- bilayer Ni2BiO2: ML-r²SCAN+rVV10 (remark: this method failed a lab check) separation energy per unit area 0.457 J m⁻²
- bilayer MoFeI3: ML-r²SCAN+rVV10 (remark: this method failed a lab check) separation energy per unit area 0.236 J m⁻²